According to ML-r2SCAN with spin–orbit coupling, monoclinic B11H14ClIrOS in P21 has a spin splitting ΔCB of 2 meV.

According to ML-r2SCAN with spin–orbit coupling, orthorhombic CsAsO3 in Pnma has a spin splitting ΔCB of 0 meV.

According to ML-r2SCAN with spin–orbit coupling, rhombohedral K3La2TbCeO8 in R3m has a spin splitting ΔCB of 3 meV.

At the ML-r2SCAN with spin–orbit coupling level, monoclinic In2WO5(O2) in P21/c shows a spin splitting ΔCB of 0 meV.

According to ML-r2SCAN with spin–orbit coupling, monoclinic CePuH4Cl12 in C2/c has a spin splitting ΔCB of 0 meV.

At the ML-r2SCAN with spin–orbit coupling level, orthorhombic SrNiO2 in Pnma shows a spin splitting ΔCB of 0 meV.

At the ML-r2SCAN with spin–orbit coupling level, CaYAsTe in R3m shows a spin splitting ΔCB of 0 meV.

According to ML-r2SCAN with spin–orbit coupling, monoclinic PaAsTe4 in C2/m has a spin splitting ΔCB of 0 meV.

At the ML-r2SCAN with spin–orbit coupling level, triclinic SiSnBi16F12 in P1 shows a spin splitting ΔCB of 62 meV.

According to ML-r2SCAN with spin–orbit coupling, monoclinic Cr2SiOSe4 in P21 has a spin splitting ΔCB of 1 meV.

According to ML-r2SCAN with spin–orbit coupling, cubic Tl2YTeO6 in Fm-3m has a spin splitting ΔCB of 0 meV.

At the ML-r2SCAN with spin–orbit coupling level, tetragonal Rb2Li2TiSe4 in P42/mcm shows a spin splitting ΔCB of 0 meV.

According to ML-r2SCAN with spin–orbit coupling, triclinic MgUMnGeTe6 in P-1 has a spin splitting ΔCB of 0 meV.

According to ML-r2SCAN with spin–orbit coupling, rhombohedral Rb3Ag3Bi2 in R-3m has a spin splitting ΔCB of 0 meV.

At the ML-r2SCAN with spin–orbit coupling level, rhombohedral Rb2SrNb2O7 in R-3m shows a spin splitting ΔCB of 0 meV.

At the ML-r2SCAN with spin–orbit coupling level, orthorhombic ThSn2O6 in Pca21 shows a spin splitting ΔCB of 0 meV.

According to ML-r2SCAN with spin–orbit coupling, monoclinic InY3S6 in P21/m has a spin splitting ΔCB of 0 meV.

At the ML-r2SCAN with spin–orbit coupling level, tetragonal ordered Cs0.5Na1.5S in P-4m2 shows a spin splitting ΔCB of 0 meV.

According to ML-r2SCAN with spin–orbit coupling, CsAgSnBr6 in P312 has a spin splitting ΔCB of 0 meV.

At the ML-r2SCAN with spin–orbit coupling level, triclinic Ca22V10O47 in P1 shows a spin splitting ΔCB of 0 meV.

According to ML-r2SCAN with spin–orbit coupling, orthorhombic La2SnO2Se3 in Pnma has a spin splitting ΔCB of 0 meV.

At the ML-r2SCAN with spin–orbit coupling level, tetragonal Cs4Mg3F10 in I4/mmm shows a spin splitting ΔCB of 0 meV.

According to ML-r2SCAN with spin–orbit coupling, tetragonal Rb2CaO2 in I-42d has a spin splitting ΔCB of 0 meV.

According to ML-r2SCAN with spin–orbit coupling, triclinic Sn22H23ClAs2O3 in P1 has a spin splitting ΔCB of 8 meV.